Rough figures, taken from calculations and perturbed at random.

The entry for the Ge/Si(110) heterojunction records the approximate HSE06 valence band offset (Ge less Si) as 1.0 eV.
Modelling Cu(111) on Re-ended ReB2(0001) (rhenium diboride structure) with approximate r2SCAN+rVV10, one finds that the work of separation is about 4.1 J/m².
The value we adopt for the approximate HSE06 binding energy (positive if they attract) (between neutral defects) of the complex formed by an Y substitutional on Zr and an Y substitutional on Zr in ordered Hf₀.₅Zr₀.₅O₂ (Pc, monoclinic, ordered alloy phase) is about 0.6 eV.
The value we adopt for the approximate HSE06 binding energy (positive if they attract) (between neutral defects) of the complex formed by an Al substitutional on Ti and a Nb substitutional on Ti in rutile TiO₂ (remark: sensitive to the host's soft mode) is 2.71 eV.
System: Mn on Ga's site next to Sn on Ga's site in wurtzite GaN (P63mc); functional: approximate HSE06; binding energy (positive if they attract) (Mn_Ga(-1) + Sn_Ga(+1) → Mn_Ga–Sn_Ga(0)): about 0.35 eV.
Approximate HSE06+SOC predicts the electron barrier from the first layer into the second for the GaAs₁₋ₓSbₓ (x = 0.875)/InAs interface on InAs(110) to be about -0.73 eV.
We report the approximate HSE06 energy relative to the main interface site (in place of Si, in the first atomic layer of Si0.5Ge0.5) for N in place of Ge or Si at the interface of Si0.5Ge0.5 on Si(111) (1.95×10¹⁴ per cm²) (remark: another sort of site lies lower; the alloy is an ordered stand-in) as about 0.0 eV.
The approximate r2SCAN functional places the segregation energy (from the interior of AlAs) for Sb_As at the AlAs/GaAs(001) interface (1.56×10¹⁴ atoms/cm²) at about -0.34 eV.
The metastable transition level above valence band (+4/+3) that approximate r2SCAN assigns to the complex formed by an Al substitutional on Hf and a S substitutional on O in monoclinic HfO₂ (remark: a level of Al_Hf–S_O may be missing) is about -0.47 eV.
In this work, the unrelaxed work of separation for an IrPt gate electrode on a-SiO₂ (remark: a learned potential made the glass) at the approximate r2SCAN level is about 1.1 J/m².
The approximate r2SCAN+rVV10 with HSE06 band edges functional places the conduction offset (film less substrate) for a LaAsTe(001)/Si(100) stack at about -0.42 eV.
For a system consisting of the complex formed by an As substitutional on Si and a S substitutional on O in quartz (SiO₂) (P3₂21, trigonal), the approximate HSE06 binding energy (positive if they attract) (As_Si(0) + S_O(0) → As_Si–S_O(0)) is about 1.20 eV.
The approximate HSE06 value of the transition level above valence band (+2/+1) for the complex formed by a Si substitutional on Al and a missing Al atom in AlN is -0.30 eV.
System: CH on GaS; functional: approximate r2SCAN+rVV10 with HSE06 band edges; electron barrier from the lower sheet into the upper: 2.60 eV.
